{"formula": "rhombohedral NaLaTe2", "sg": "R-3m", "xc": "ML-r²SCAN shifted to the HSE06 gap + spin-orbit coupling", "onset of direct absorption at 10 per μm [eV]": 2.68}
{"formula": "triclinic MgBe2In4Fe2Ge2As10", "sg": "P-1", "case": "300 K", "xc": "ML-r²SCAN+rVV10", "tunnelling percent of conductivity": 1.9}
{"formula": "Y3Si2In4", "sg": "C2/m", "xc": "ML-r2SCAN", "wavelength (dip in reflectance) [nm]": 476}
{"formula": "Ge9H12O3Te", "sg": "P-1", "xc": "ML-r²SCAN+rVV10", "elastic constant (C44) [GPa]": 7.7}